In place of calculations or measurements, all entries below give a machine-learned model's estimate of what the named method would yield. Some random noise has been added.

In this work, the neutral-pair binding energy (positive when the pair is more stable than its separate neutral parts) for the first-neighbour pair formed by interstitial Cl and an interstitial vanadium atom in zinc-blende CdTe at the estimated HSE06 level is 2.6 eV.
Here the complex binding energy (sum of the two neutral formation energies minus that of the neutral pair) for the 1NN complex of Ge on the Hf sublattice with the Mn_i defect in HfZrO4 is given by estimated HSE06 as about 2.0 eV.
Estimated HSE06 predicts the binding energy (neutral pair relative to its separate neutral parts, positive if bound) for the nearest-neighbour configuration of Na occupying one Ga site and Co substituting for Ga in zinc-blende GaAs to be about 0.7 eV.
With exchange and correlation described by estimated HSE06, the binding energy (drop in energy from two distant neutral defects to one neutral pair) for the nearest-neighbour configuration of B occupying one Ga site and the W_i defect in InGaZnO4 (P2/m) is about 2.4 eV.
For substitutional Ag on the In site with an extra Ru atom between lattice sites as its nearest neighbour in InGaAs2 (P-4m2) (remark: all defects neutral), the estimated HSE06 defect-pair binding energy is about 1.43 eV.
The estimated HSE06 functional places the pair binding energy (neutral charge states, negative if unbound) for the defect formed when the Ga vacancy captures one Cl atom in an interstitial position in InGaAs2 at about 2.1 eV.
With estimated HSE06, the defect-pair binding energy for substitutional W on the Ti site with the O vacancy as its nearest neighbour in rutile TiO2 (remark: all defects neutral) is about 0.7 eV.
For the Cu_Sr substitutional defect paired with Li at a site normally held by Sr at nearest-neighbour distance in SrTiO3 (I4/mcm), the estimated HSE06 defect binding energy (pair and separate parts all uncharged, positive means bound) is about 0.7 eV.
Evaluating the defect-defect binding energy for monolayer MoTe2 with N occupying one Mo site sitting right next to Se substituting for Mo (remark: all defects neutral) with estimated HSE06 gives about 1.2 eV.
For the pair binding energy (neutral charge states, negative if unbound) of a pair of adjacent defects in ZnSe (F-43m) comprising the Br-on-Se substitution and the Li interstitial, estimated HSE06 yields 0.6 eV.
For the association energy (energy released on pairing, with all species neutral) for an empty O lattice site and an interstitial Co atom side by side in wurtzite ZnO, the estimated HSE06 value is 1.35 eV.
The pair binding energy obtained with estimated HSE06 for zinc-blende ZnSe with a single Se vacancy sitting right next to H at an interstitial site (remark: all defects neutral) is 3.4 eV.
